These calculated values have been blurred a little, so none is exact.

What does approximate r2SCAN+rVV10 with HSE06 band edges give for the valence band offset of Mo0.5W0.5Se2 with respect to ZrSeS of a bilayer with ZrSeS on top of W0.5Mo0.5Se2 (remark: this method failed a lab check: barrier for holes)? 0.76 eV.
With exchange and correlation described by approximate r2SCAN, the binding energy of the complex (energy cost of separating the pair) for (F_O-H_i)⁰ from F_O⁺ + H_i⁻ for the fluorine-hydrogen pair (F_O–H_i) in cubic scandium(III) oxide is 0.38 eV.
We report the approximate r2SCAN+rVV10 W_ad (unrelaxed) for the Zn(0001)/TiS3 monolayer contact as 0.04 J/m2.
Within the approximate r2SCAN+rVV10 with HSE06 band edges approximation, the conduction band offset of MoS2 with respect to CaPtF6 for R3m MoS2(0001) on R-3 CaPtF6(01-12) takes the value about -0.06 eV.
In this work, the lowest obtained energy ΔE_min at 4.49 Å defect spacing and charge -1, measured from the closest-pair configuration for an oxygen–yttrium divacancy (V_O–V_Y) in C-type yttrium(III) oxide at the approximate r2SCAN level is 1.7 eV.
The approximate r2SCAN+rVV10 with HSE06 band edges result for the conduction band offset of ZrSe2 with respect to HfS2 of a bilayer with ZrSe2 on top of HfS2 is about 0.40 eV.
For the charge-state transition level (+/-) referenced to the VBM of the silicon-yttrium pair (Si_La–Y_La) in hexagonal lanthanum(III) oxide (P-3m1) (remark: Si_La–Y_La(-1) has rearranged away from the named sites; the host may rearrange around Si_La–Y_La(-1)), approximate HSE06 yields 4.8 eV.
